Approximate values: calculated results with some random noise added.

The value we adopt for the approximate HSE06 binding energy Eb for neutral pair from neutral constituents (> 0 is attractive) of the N_O–Zr_Al pair in alpha-Al2O3 (R-3c, #167) is 4.72 eV.
According to approximate r2SCAN+rVV10 with HSE06 band edges, the barrier height for electrons going from PtSe2 to MoSe2 for a bilayer with MoSe2 on top of PtSe2 equals about 0.24 eV.
Within approximate HSE06, the binding energy Eb for neutral pair from neutral constituents (> 0 is attractive) for the C_B–C_N pair in BN (F-43m, #216) comes to 6.64 eV.
[approximate HSE06] The barrier height for electrons going from Ge to GaAs for the interface of GaAs on Ge(110) is about 0.10 eV.
[approximate r2SCAN] The Gibbs free energy of grain boundary segregation for La-doped Ag at 500 K is about -0.87 eV.
The approximate HSE06 migration barrier for 3D percolation for Al migration by the interstitial mechanism in In2O3 (Ia-3, bixbyite, charge +3) is 1.67 eV.
Within the approximate HSE06 approximation, the migration barrier for 3D percolation for Ga_i diffusion in Sc2O3 (Ia-3, #206, bixbyite, singly positive) takes the value about 1.46 eV.
Approximate HSE06 binding energy Eb for neutral pair from neutral constituents (> 0 is attractive) for the C_Ga–N_i pair in wurtzite GaN: 4.1 eV.
Within approximate r2SCAN+rVV10 with HSE06 band edges, the barrier height for holes going from HfS2 to MoSeS for MoSeS on HfS2 (remark: this method failed a lab check: barrier for holes) comes to about -0.7 eV.
The approximate r2SCAN (Ansatz, unrelaxed) data give the segregation energy with respect to a bulk site for P for Si in plane 3 (site 4, with 4 Si as neighbours) at a contact of amorphous Ti0.50Si0.50 on Si, sample 14 as -0.62 eV.
For B on Si's site next to a vacancy of O in α-quartz SiO2 (P3221), the transition level ε(+1/0) measured from the VBM expected from approximate r2SCAN is 4.20 eV.
Going by approximate r2SCAN, the migration energy along [1 0 0] for N_i diffusion in NiSi (Pnma, #62, orthorhombic) should be about 0.66 eV.
Approximate HSE06 + SOC ΔSBH for electrons for an amorphous Ni0.50(Si,Ge)0.50 contact on Si0.5Ge0.5 (sample 4) with P in place of the plane-2 Si atom at site 4 (adjacent to 1 Ni, 2 Ge and 2 Si): -0.22 eV.
The value we adopt for the approximate HSE06 segregation energy from bulk Si of C in place of Ge or Si at the interface of Si0.75Ge0.25 on Si(110) (1.19×10¹⁴ per cm²) (remark: the alloy is an ordered stand-in) is -0.08 eV.
The approximate HSE06 functional places the metastable transition level ε(+4/+3) measured down from the CBM for the Ti_Hf–N_i pair in monoclinic HfO2 (P2_1/c, #14) (remark: Ti_Hf–N_i can rearrange into a lower defect) at 5.65 eV.
